Estimated by a model fitted to DFT

- NbRu(110) covered by PtTe(0001): surrogate r²SCAN+rVV10 interfacial work of separation 2.36 J/m²
- trigonal La2O3(0001) covered by HfTe2(0001): surrogate r²SCAN+rVV10 (remark: this method failed a lab check: work of separation) interfacial work of separation 0.47 J/m²